Compound  Theory  Remark  Static dielectric constant
amorphous Si$_{0.57}$Al$_{0.23}$B$_{0.12}$Ba$_{0.08}$O$_{1.18}$N$_{0.37}$  ML-DFT (r2SCAN)  a learned potential made the glass  6.60
amorphous In$_{2}$O$_{3}$-SnO$_{2}$-SiO$_{2}$ (molar ratio 41.8:38.3:19.9)  ML-DFT (r2SCAN)  a learned potential made the glass  14.1
amorphous Ge$_{53}$As$_{27}$S$_{11}$Te$_{9}$  ML-DFT (r2SCAN)  a learned potential made the glass  23.2
amorphous Ga77La10P9Ba4 oxide  ML-DFT (r2SCAN)  a learned potential made the glass  11.6
amorphous Si$_{77}$N$_{16}$Al$_{7}$ (2.488 g/cc)  ML-DFT (r2SCAN)  a learned potential made the glass  16.8
amorphous Ni89Te11 oxide  ML-DFT (r2SCAN)  a learned potential made the glass  13.1
amorphous ZnO-SnO$_{2}$-Ga$_{2}$O$_{3}$ (molar ratio 58.1:34.4:7.5)  ML-DFT (r2SCAN)  a learned potential made the glass  14.0
amorphous Sn47As42W11 oxide  ML-DFT (r2SCAN)  a learned potential made the glass  11.2
amorphous Pb53Sb30Zn17 oxide  ML-DFT (r2SCAN)  a learned potential made the glass  17.4
amorphous Si44Ti37Y19 oxide  ML-DFT (r2SCAN)  a learned potential made the glass  12.0
amorphous Al$_{2}$O$_{3}$-In$_{2}$O$_{3}$-WO$_{3}$-Ga$_{2}$O$_{3}$ (molar ratio 36.1:30.3:31.9:1.7)  ML-DFT (r2SCAN)  a learned potential made the glass  12.1
amorphous Al$_{2}$O$_{3}$-TiO$_{2}$-SiO$_{2}$ (molar ratio 35.1:35.1:29.7)  ML-DFT (r2SCAN)  a learned potential made the glass  10.0
amorphous Si47Na28H25 oxide  ML-DFT (r2SCAN)  a learned potential made the glass  5.41
amorphous Al$_{2}$O$_{3}$-MgO (molar ratio 43.9:56.1)  ML-DFT (r2SCAN)  a learned potential made the glass  8.8
amorphous La$_{2}$O$_{3}$-SiO$_{2}$ (molar ratio 75.4:24.6)  ML-DFT (r2SCAN)  a learned potential made the glass  23.7
amorphous Hf$_{0.91}$Al$_{0.07}$Ta$_{0.02}$O$_{1.09}$N$_{0.59}$  ML-DFT (r2SCAN)  a learned potential made the glass  22.7
amorphous SiO$_{2}$-PbO (molar ratio 80:20)  ML-DFT (r2SCAN)  a learned potential made the glass  6.19
amorphous TiO$_{2}$-P$_{2}$O$_{5}$ (molar ratio 85.7:14.3)  ML-DFT (r2SCAN)  a learned potential made the glass  18.7
amorphous Ge$_{42}$Se$_{23}$As$_{22}$Te$_{13}$  ML-DFT (r2SCAN)  a learned potential made the glass  20.9
amorphous Si$_{67}$H$_{21}$Ti$_{6}$O$_{6}$ (2.322 g/cc)  ML-DFT (r2SCAN)  a learned potential made the glass  15.3
amorphous Ta76Sc24 oxynitride with 26% N  ML-DFT (r2SCAN)  a learned potential made the glass  23.1
amorphous C49Si47H4 at 2.672 g/cm³  ML-DFT (r2SCAN)  a learned potential made the glass  12.0
amorphous Se$_{45}$Ge$_{33}$In$_{22}$  ML-DFT (r2SCAN)  a learned potential made the glass  25.3
amorphous H$_{36}$P$_{28}$W$_{24}$Mo$_{12}$ (2.696 g/cc)  ML-DFT (r2SCAN)  a learned potential made the glass  16.6
amorphous Sn48Zn30Si13Ga9 oxide  ML-DFT (r2SCAN)  a learned potential made the glass  12.8
amorphous Zr76Si24 oxide  ML-DFT (r2SCAN)  a learned potential made the glass  17.6
amorphous Al62Ba38 oxide  ML-DFT (r2SCAN)  a learned potential made the glass  11.1
amorphous HfO$_{2}$-P$_{2}$O$_{5}$ (molar ratio 95.8:4.2)  ML-DFT (r2SCAN)  a learned potential made the glass  17.3
amorphous Te54Zn27Ge13As6 oxide  ML-DFT (r2SCAN)  a learned potential made the glass  15.4
amorphous La$_{0.95}$Sc$_{0.05}$O$_{1.17}$N$_{0.22}$  ML-DFT (r2SCAN)  a learned potential made the glass  27.2
amorphous La$_{2}$O$_{3}$-ZnO (molar ratio 66.7:33.3)  ML-DFT (r2SCAN)  a learned potential made the glass  24.9
amorphous Al$_{2}$O$_{3}$-B$_{2}$O$_{3}$-BaO (molar ratio 71.2:9:19.8)  ML-DFT (r2SCAN)  a learned potential made the glass  8.5